Estimated by a model fitted to DFT

[ML-r2SCAN+rVV10] FeCo (110)/CuBS2 (101) junction (remark: this method failed a lab check: work of separation): interface separation energy = 2.1 J m-2
[ML-r2SCAN+rVV10] VIr3 (110)/ThNiSn (110) junction (remark: this method failed a lab check: work of separation): interface separation energy = 4.1 J m-2
[ML-r2SCAN+rVV10] Sc2C (0001)/SnWO4 (010) junction (remark: this method failed a lab check: work of separation): interface separation energy = 2.4 J m-2
[ML-r2SCAN+rVV10] Mo2N (100)/ScS (100) junction: interface separation energy = 1.7 J m-2
[ML-r2SCAN+rVV10] Ta (110) coating on C-terminated tungsten carbide-type WC (0001) (remark: this method has passed no lab check, and failed one on pairs that react): work of interfacial separation per unit area = 8.3 J m-2
[ML-r2SCAN+rVV10] NbTe2 (20-1)/Ho (10-11) junction: interface separation energy = 1.9 J m-2
[ML-r2SCAN+rVV10] LuRh2 (100)/Au (100) junction: interface separation energy = 3.6 J m-2
[ML-r2SCAN+rVV10] I41/amd YSi2(103) on R-3m TlBiS2(10-14) (remark: this method failed a lab check: work of separation): interface separation energy = 0.8 J m-2
[ML-r2SCAN+rVV10] SnF4 (001)/BaTe3 (001) junction: interface separation energy = 0.2 J m-2
[ML-r2SCAN+rVV10] Ti3AlC (100)/Co2FeGa (111) junction: interface separation energy = 4.5 J m-2
[ML-r2SCAN+rVV10] ThSe (100)/ZnSb2O6 (100) junction (remark: this method failed a lab check: work of separation): interface separation energy = 4 J m-2
[ML-r2SCAN+rVV10] Cu (100)/Cu2CdGeTe4 (001) junction (remark: this method failed a lab check: work of separation): interface separation energy = 1.6 J m-2
[ML-r2SCAN+rVV10] Li (110) coating on TiO2 (001) (brookite type) (remark: this method failed a lab check: a work of adhesion's change between two substrates): work of interfacial separation per unit area = 2.1 J m-2
[ML-r2SCAN+rVV10] tetragonal GeO2 (110)/Ag3AsSe3 (11-20) junction: interface separation energy = 0.5 J m-2
[ML-r2SCAN+rVV10] HfGe2 (010)/ScAuSn (110) junction (remark: this method failed a lab check: work of separation): interface separation energy = 2.3 J m-2
[ML-r2SCAN+rVV10] HoHg (110)/SrMg2As2 (0001) junction (remark: this method failed a lab check: work of separation): interface separation energy = 1.3 J m-2
[ML-r2SCAN+rVV10] P63/mmc Co(10-10) on P4/nmm LaOCl(001) (remark: this method failed a lab check: work of separation): interface separation energy = 0.6 J m-2
[ML-r2SCAN+rVV10] GdNbO4 (110)/CsHgF3 (110) junction: interface separation energy = 1.1 J m-2
[ML-r2SCAN+rVV10] Pm-3m TiRu(100) on Pm-3m ScAl3(100): interface separation energy = 5 J m-2
[ML-r2SCAN+rVV10] Ti (0001) coating on B-terminated aluminium diboride-type ScB2 (0001) (remark: this method has passed no lab check, and failed one on pairs that react): work of interfacial separation per unit area = 7.1 J m-2
[ML-r2SCAN+rVV10] Im-3m Fe(110) on Pmmn RuB2(100): interface separation energy = 4.2 J m-2
[ML-r2SCAN+rVV10] C2 Ni5Ge3(110) on P63/mmc Tl(10-11): interface separation energy = 1.7 J m-2
[ML-r2SCAN+rVV10] P-62m TaN(11-20) on P63/mcm Y5Si3(10-10): interface separation energy = 3.1 J m-2
[ML-r2SCAN+rVV10] TiSi2 (010) [Fddd]/V (110) junction: interface separation energy = 4.6 J m-2
[ML-r2SCAN+rVV10] Mo (110) coating on Si-terminated X1 oxyorthosilicate-type La2SiO5 (010) (remark: this method failed a lab check: a work of adhesion's change between two substrates): work of interfacial separation per unit area = 1.4 J m-2
[ML-r2SCAN+rVV10] AlInP2 (100) [zincblende (110)]/CuInO2 (11-20) junction: interface separation energy = 1.4 J m-2
[ML-r2SCAN+rVV10] Ce (111) coating on HfO2 (101) (tetragonal zirconia type) (remark: this method failed a lab check: a work of adhesion's change between two substrates): work of interfacial separation per unit area = 1.7 J m-2
[ML-r2SCAN+rVV10] Im-3m Li(110) on P-6m2 MoP(10-11): interface separation energy = 2.3 J m-2
[ML-r2SCAN+rVV10] MgH2 (110)/VFeSb (110) junction: interface separation energy = 1.6 J m-2
[ML-r2SCAN+rVV10] Pr (0001)/TiSe2 (0001) junction: interface separation energy = 2.5 J m-2
[ML-r2SCAN+rVV10] Cd (0001)/HfMo2 (100) junction: interface separation energy = 2.8 J m-2
[ML-r2SCAN+rVV10] P6/mmm HfB2(11-20) on Pnma MoO3(100) (remark: this method failed a lab check: work of separation): interface separation energy = 2.8 J m-2